ML-r²SCAN predicts that La₂ZnGa₄Ni₃Au₈ (P4mm, #99) has an elastic constant (C12) of 93 GPa.